Values estimated by a neural network (not first-principles results)

Calculations on largely disordered La3Cu on amorphous Al2O3 with ML-r2SCAN meta-GGA (remark: a learned potential made the glass; this method failed a lab check) yield an effective work function of 3.31 eV. With ML-r²SCAN+rVV10 with HSE06 band edges, we obtain for LaCrO3(100) on BeSe(111)A a valence offset (film less substrate) of -1.79 eV. With ML-r²SCAN+rVV10, we obtain for bilayer TaNiTe5 (remark: this method failed a lab check) a work of separation of 0.347 J/m². Calculations on a-Al<sub>2</sub>O<sub>3</sub> with a TiCr metal gate with ML-r2SCAN meta-GGA (remark: a learned potential made the glass) yield a unrelaxed work of separation of 3.55 J/m². Calculations on ZnAl<sub>2</sub>O<sub>4</sub> (100) (Fd-3m) covered by KCl (110) (Fm-3m) with ML-r²SCAN+rVV10 with HSE06 band edges yield a valence offset (film less substrate) of -0.30 eV. With ML-r2SCAN meta-GGA, we obtain for AlP (110) contacted by MoSi<sub>2</sub> an interface energy of 2.00 J/m². Calculations on the point defect N<sub>S</sub> in BiIrS (P2<sub>1</sub>3) with ML-HSE06 hybrid DFT (remark: further charges may be stable) yield a transition level above valence band (+1/0) of 0.42 eV. Calculations on YGa<sub>0.25</sub>Lu<sub>0.75</sub>O<sub>3</sub>/K<sub>0.5</sub>Ag<sub>0.5</sub>Nb<sub>0.75</sub>Sb<sub>0.25</sub>O<sub>3</sub> (substrate: LaAl<sub>0.75</sub>Lu<sub>0.25</sub>O<sub>3</sub>(001)) with an ML model of a dielectric-dependent hybrid + spin-orbit coupling (remark: this method failed a lab check) yield an electron barrier from the first layer into the second of -3.32 eV. Calculations on the point defect Ti<sub>Hf</sub> in CrHfTiO<sub>7</sub> (P2/c) with ML-HSE06 hybrid DFT (remark: further charges may be stable) yield a transition level above valence band (+1/0) of 0.53 eV. With ML-r²SCAN+rVV10, we obtain for a MgAl<sub>2</sub>Sb<sub>2</sub>(10-11) slab (P6<sub>3</sub>/mmc) a work function of 4.11 eV. Calculations on InP (110) (F-43m) with an Ag<sub>2</sub>F (10-10) (P-3m1) overlayer with ML-r²SCAN+rVV10 (remark: this method failed a lab check) yield a work of separation of 1.49 J/m². With ML-r2SCAN meta-GGA, we obtain for a ScVSi<sub>2</sub>(010) slab (Cmcm) a work function of 3.48 eV.